At the ML-r2SCAN+rVV10 with HSE06 band edges level, titanium monosilicide (110) deposited on barium tungstate (101) (remark: this method failed a lab check) shows an n-SBH of 1.24 eV. At the ML-DFT (r2SCAN) level, the yttrium vanadium sulfide Y9VS8 (space group P4_2/m) shows a bulk modulus B of 88 GPa. At the ML-r2SCAN+rVV10 level, In–Ga–Ge–O glass (22.5 at.% In, 10.5 at.% Ga, 5.8 at.% Ge and 61.2 at.% O) (remark: a learned potential made the glass) shows a ρ of 6.13 g/cc. According to ML-r2SCAN+rVV10, a film of niobium ditelluride (20-1) on pentatungsten trisilicide (110) (remark: this method failed a lab check) has a work of separation of 1.53 J m⁻². According to ML-r2SCAN+rVV10, a-Hf0.69La0.19Sc0.12O0.961N0.589 (remark: a learned potential made the glass) has a Young's modulus of 134 GPa. At the ML-r2SCAN+rVV10 with HSE06 band edges level, the bismuth(0001)/Hf-terminated strontium hafnate (010) (orthorhombic perovskite structure) interface shows an n-SBH of 3.12 eV. According to an ML model of a dielectric-dependent hybrid with spin–orbit coupling, the lead titanate–La0.5Y0.5Al0.25Sc0.75O3 heterointerface, coherently strained to (001)-oriented SrTiO3 (remark: this method failed a lab check) has a valence band offset of PbTiO3 with respect to La0.5Y0.5Al0.25Sc0.75O3 of 1.16 eV. At the ML-r2SCAN+rVV10 level, a stack of two Pb5S2I6 monolayers (remark: this method failed a lab check) shows a work of separation of 0.220 J m⁻². At the ML-hybrid DFT (HSE06) level, AuSc6S4 (space group Cmcm) shows a predicted band gap Eg of 0.00 eV. According to ML-DFT (r2SCAN), indium arsenide (110) contacted by hafnium disilicide has an interfacial energy per unit area (γ_int) of 0.47 J m⁻². According to ML-r2SCAN+U on a learned potential's paths, zinc diffusion via vacancies in Zn2SiO4 (space group Pnma) (ion charge: 2, path: the easiest) has a diffusion barrier of 0.83 eV. At the ML-DFT (r2SCAN) level, InGaAs2(001) contacted by holmium shows an interfacial energy per unit area (γ_int) of -3.59 J m⁻². According to ML-r2SCAN+rVV10, a (110)-oriented C30H30N8O6 surface (space group P-1) has an E_vac − E_VBM of 5.54 eV. According to ML-DFT (r2SCAN), BaSO4 (space group I-4) (for T = 300 K) has a lattice thermal conductivity without isotope scattering of 1.19 W m-1 K-1. According to ML-HSE06 with spin–orbit coupling, the Ga0.6875In0.3125As–Cd0.6875Hg0.3125S heterointerface, coherently strained to (001)-oriented InP (remark: this method failed a lab check) has a valence band offset of In0.3125Ga0.6875As with respect to Hg0.3125Cd0.6875S of 1.08 eV. According to ML-r2SCAN with HSE06's shift, a-(B2O3)0.653(CaO)0.347 (remark: a learned potential made the glass; this method failed a lab check) has a predicted E_Tauc of 7.12 eV. At the ML-r2SCAN on a learned potential's paths level, B migration by the vacancy mechanism in NiBBi (space group P63mc) (path: the easiest) shows a diffusion barrier of 1.55 eV. According to ML-DFT (r2SCAN), gallium phosphide (001) contacted by MoNi3 has an interfacial energy per unit area (γ_int) of 0.56 J m⁻². At the ML-DFT (r2SCAN) level, the radium rhodium oxide RaRh4O8 (space group R-3m) (remark: without LO-TO splitting) shows a highest Γ-point phonon frequency of 593 cm-1. At the ML-r2SCAN+rVV10 with HSE06 band edges level, a film of boron suboxide (0001) on gallium arsenide (110) shows a valence band offset of B6O with respect to GaAs of -1.81 eV. At the ML-DFT (r2SCAN) level, amorphous Si78Zr12Y10 oxynitride with 12% N (remark: a learned potential made the glass) shows a static dielectric constant of 6.85. According to ML-DD-RSH-CAM, a nickel-on-lithium substitution in ordered K1.5Li1.5P (space group R-3m) (remark: further charges may be stable) has an E(0/−) - E_VBM of 2.85 eV. At the ML-r2SCAN+D3 level, a-Ga55Ge31Si14 (remark: a learned potential made the glass) shows a ΔE_form of -0.35 eV per atom. At the ML-DFT (r2SCAN) level, Zn3WN4 (space group Pmn21) shows an electronic part of the relative permittivity at the r²SCAN level of 6.34. According to ML-DFT (r2SCAN), a-HfSiO4 covered by crystalline WZrC2, interfacial oxygen 4.5 nm⁻² (remark: a learned potential made the glass) has a work of separation W_sep without relaxation of 1.79 J m⁻². At the ML-HSE06 with spin–orbit coupling level, the Al0.9375In0.0625N–Ga0.9375In0.0625N heterointerface, coherently strained to (10−10)-oriented GaN (remark: this method failed a lab check) shows a valence band offset of In0.0625Al0.9375N with respect to In0.0625Ga0.9375N of -0.59 eV. At the ML-DD-RSH-CAM with spin-orbit coupling level, Nb2K2Si6N2O15 (space group P2_1) shows a predicted band gap Eg of 7.08 eV. At the ML-r2SCAN+rVV10 level, the strontium tin selenide Sr3SnSe4 (space group P4/mmm) shows an effective mass of a hole (m*h) of 0.139 m₀. According to ML-DFT (PBEsol), the yttrium lithium hydride Y5Li2H8 (space group I4/mmm) has a predicted band gap Eg of 0.00 eV. According to ML-r2SCAN+rVV10 with HSE06 band edges, aluminum(110) deposited on TiPtSn(100) (remark: this method failed a lab check) has an n-SBH of 0.65 eV. At the ML-DFT (r2SCAN) level, a (110)-oriented Zr2Y3N2Ge surface (space group Cmcm) shows a workfunction of 3.03 eV. At the ML-hybrid DFT (HSE06) level, BaCuGaF7 (space group C2/c) shows an ε_inf of 2.28.